Estimates for ideal, clean interfaces

At the surrogate r2SCAN+rVV10 level, tetragonal CoPt(001)/orthorhombic FeSe2(101) (remark: this method failed a lab check: work of separation) shows a work of separation of 2.3 J/m².
According to surrogate r2SCAN+rVV10, cubic Li(100)/orthorhombic YGe(010) has a work of separation of 1.5 J/m².
At the surrogate r2SCAN+rVV10 level, cubic HoS(100)/hexagonal VP(10-10) shows a work of separation of 1.4 J/m².
According to surrogate r2SCAN+rVV10, cubic Co2FeAl(111)/orthorhombic SnS(100) (remark: this method failed a lab check: work of separation) has a work of separation of 1.8 J/m².
At the surrogate r2SCAN+rVV10 level, cubic Ni3Ge(100)/tetragonal YB4(001) shows a work of separation of 5 J/m².
At the surrogate r2SCAN+rVV10 level, cubic Pd(100)/cubic NdCd(111) shows a work of separation of 3.9 J/m².
At the surrogate r2SCAN+rVV10 level, I-42d SiO2(110) on P-421m AgYTe2(100) shows a work of separation of 1.4 J/m².
At the surrogate r2SCAN+rVV10 level, cubic Co2MnGa(110)/tetragonal NbPd3(001) shows a work of separation of 4.6 J/m².
At the surrogate r2SCAN+rVV10 level, tetragonal NbGa3(112)/orthorhombic Y3Ge5(010) shows a work of separation of 1.9 J/m².
According to surrogate r2SCAN+rVV10, cubic Co2FeAl(111)/cubic Ba3SnO(111) has a work of separation of 2.5 J/m².
According to surrogate r2SCAN+rVV10, cubic TbZn(100)/orthorhombic CaNb2O6(010) (remark: this method failed a lab check: work of separation) has a work of separation of 2.4 J/m².
According to surrogate r2SCAN+rVV10, orthorhombic OsAs2(010)/hexagonal LiO(11-20) has a work of separation of 0.9 J/m².
At the surrogate r2SCAN+rVV10 level, Fm-3m Co(110) on Pnma Sn2S3(001) (remark: this method failed a lab check: work of separation) shows a work of separation of 2.1 J/m².
According to surrogate r2SCAN+rVV10, cubic LaMg(100)/trigonal CaMg2Bi2(0001) (remark: this method failed a lab check: work of separation) has a work of separation of 1.3 J/m².
At the surrogate r2SCAN+rVV10 level, hexagonal Pt2Si3(10-10)/tetragonal BaTiO3(100) (remark: this method failed a lab check: work of separation) shows a work of separation of 1.4 J/m².
According to surrogate r2SCAN+rVV10, cubic YN(100)/cubic LiCl(100) has a work of separation of 1 J/m².
According to surrogate r2SCAN+rVV10, hexagonal PtSb(10-10)/hexagonal Pd2Si(10-10) has a work of separation of 1.8 J/m².
At the surrogate r2SCAN+rVV10 level, cubic MgPd(111)/tetragonal TiAl(101) shows a work of separation of 3.2 J/m².
According to surrogate r2SCAN+rVV10, cubic ThRh3(100)/cubic Co(110) has a work of separation of 4.2 J/m².
At the surrogate r2SCAN+rVV10 level, tetragonal Cu2CdSnTe4(101)/tetragonal Bi2O2Te(101) shows a work of separation of 0.5 J/m².
At the surrogate r2SCAN+rVV10 level, trigonal CaZn2P2(0001)/rhombohedral GaGeTe(0001) shows a work of separation of 0.5 J/m².
At the surrogate r2SCAN+rVV10 level, La(111) on PtSi(210) (MnP structure) (remark: this method has passed no lab check, and failed one on pairs that react) shows a work of separation of 3.1 J/m².
At the surrogate r2SCAN+rVV10 level, rhombohedral RbSmO2(10-11)/hexagonal LaSeF(10-12) shows a work of separation of 0.8 J/m².
At the surrogate r2SCAN+rVV10 level, tetragonal V3B2(201)/cubic Cu(100) shows a work of separation of 3.9 J/m².
At the surrogate r2SCAN+rVV10 level, hexagonal Zr5Al3C(10-11)/tetragonal FePt(001) shows a work of separation of 4.2 J/m².
At the surrogate r2SCAN+rVV10 level, cubic Ag(100)/orthorhombic SnWO4(010) (remark: this method failed a lab check: work of separation) shows a work of separation of 0.7 J/m².
According to surrogate r2SCAN+rVV10, rhombohedral PdCoO2(01-15)/orthorhombic ScAlN2(100) [wurtzite (11-20)] (remark: this method failed a lab check: work of separation) has a work of separation of 2.2 J/m².
At the surrogate r2SCAN+rVV10 level, cubic Mo(110)/cubic Ni(100) shows a work of separation of 5.1 J/m².
According to surrogate r2SCAN+rVV10, trigonal Ta2C(0001)/cubic TmMg(100) has a work of separation of 3.2 J/m².
At the surrogate r2SCAN+rVV10 level, C2/m TiO(201) on Pnnm InS(010) (remark: this method failed a lab check: work of separation) shows a work of separation of 2.4 J/m².
At the surrogate r2SCAN+rVV10 level, Pm-3m MgAg(111) on P-3m1 MgCl2(0001) (remark: this method failed a lab check: work of separation) shows a work of separation of 0.2 J/m².
At the surrogate r2SCAN+rVV10 level, cubic Ta3Al2C(100)/tetragonal Mo5Ge3(100) shows a work of separation of 3.4 J/m².